These calculated values have been blurred a little, so none is exact

{"formula": "θ-Al2O3", "case": "Mg occupying one Al site as a nearest neighbour of the N-on-O substitution", "xc": "approximate HSE06", "remark": "Mg_Al–N_O(+3) has rearranged away from the named sites; the host may rearrange around Mg_Al–N_O(+3)", "binding energy (positive if they attract) (Mg_Al(0) + N_O(+3) → Mg_Al–N_O(+3)) [eV]": 1.54}
{"formula": "alpha-quartz SiO2", "case": "Ge on Si's site next to Sn on Si's site", "xc": "approximate HSE06", "remark": "the host may rearrange around Ge_Si–Sn_Si(-2); a lower state of Ge_Si–Sn_Si(-2) may be missing", "association energy for Ge_Si(-1) + Sn_Si(-1) → Ge_Si–Sn_Si(-2) [eV]": 0.78}
{"formula": "4H-SiC", "sg": "P63mc", "case": "one Cl atom in place of a host C atom in the first coordination shell of one C atom in place of a host Si atom", "xc": "approximate HSE06", "remark": "C_Si–Cl_C(-1) can rearrange into a lower defect; C_Si–Cl_C can rearrange into a lower defect", "transition level above valence band (0/-1) [eV]": 2.81}
{"formula": "hexagonal GaN", "case": "first-neighbour pair formed by a vacancy on the Ga sublattice and an interstitial F atom", "xc": "approximate HSE06", "remark": "v_Ga–F_i(0) can rearrange into a lower defect; v_Ga–F_i can rearrange into a lower defect", "transition level above valence band (0/-1) [eV]": 1.64}
{"formula": "ferroelectric orthorhombic HfO2", "case": "F on O's site next to Mg on Hf's site", "xc": "approximate HSE06", "-1/-3 thermodynamic level (from VBM) [eV]": 5.98}
{"formula": "anatase TiO2", "case": "N on O's site next to N on O's site", "xc": "approximate HSE06", "remark": "a level of N_O–N_O may be missing", "ε(+2/-2) above the valence band maximum [eV]": 3.09}
{"formula": "Si", "case": "vanadium in an interstitial position", "xc": "approximate HSE06", "transition level above valence band (+1/0) [eV]": 0.93}
{"formula": "baddeleyite (ZrO2)", "case": "Cl_O substitutional defect in the first coordination shell of one Y atom in place of a host Zr atom", "xc": "approximate HSE06", "remark": "the host may rearrange around Cl_O–Y_Zr(+2)", "transition level above valence band (+4/+2) [eV]": 0.73}
{"formula": "HfZrO4", "sg": "Pc", "case": "one Al atom in place of a host Hf atom paired with one Mg atom in place of a host Hf atom at nearest-neighbour distance, an ordered alloy", "xc": "approximate HSE06", "remark": "the host may rearrange around Al_Hf–Mg_Hf(0); the host may rearrange around Al_Hf–Mg_Hf(-1)", "thermodynamic 0/-1 level above the valence band [eV]": 0.94}
{"formula": "wurtzite AlN", "case": "Ca_Al substitution next to lithium substituting for aluminum", "xc": "approximate HSE06", "-2/-3 level, VBM-referenced [eV]": 2.31}